Estimates, from a fitted model

For each compound: ML-estimated fundamental band gap [eV]; ML-estimated enthalpy of formation ΔH_f [eV/atom]; ML-estimated modulus of compression [gigapascals]; ML-estimated highest phonon frequency [meV]; ML-estimated thermal conductivity [W/(m K)]
BaSeF: 2.10 -2.90 43 44.1 1.5
La2Al0.33Bi0.25Sb0.75S5: 1.82 -1.70 53 51.9 0.77
LaZnBS4: 3.30 -1.39 56 91.9 1.4
FeSBr: 1.67 -0.63 22 53.0 4.7
Sn0.98Si0.03In0.01Ga0.01Te: 0.29 -0.29 36 10.9 1.8
Ca0.96Pb0.04CrO4: 2.62 -2.40 90 116 5.2
Cd0.07In0.97As0.93Se0.03: 0.53 -0.27 58 27.7 7.3
AlGaMgO4: 6.48 -3.00 190 94.0 9
Rb2ReI6: 1.49 -0.83 13 24.0 0.59
Pna21 MnSi0.96Ge0.04N2: 3.46 -1.01 180 117 14
RbGdCdS3: 3.42 -1.66 33 38.0 1.2
Y2TbNbO7: 3.89 -3.66 140 106 1.0
TmBiSSeO: 0.62 -1.81 71 59.8 1.2
Ca2.9Sr0.1Cu2Cl2O4: 1.41 -2.28 76 74.2 3.8
Y3Ga3CuO10: 2.86 -2.86 160 92.6 3.7
As1.95Sb0.05Te2Se: 0.77 -0.09 41 26.0 0.9